At the ML-r2SCAN+rVV10 level, a-(ZrO₂)₀.₈₈₃(La₂O₃)₀.₁₁₇ (remark: a learned potential made the glass) shows an average cation coordination number of 6.6.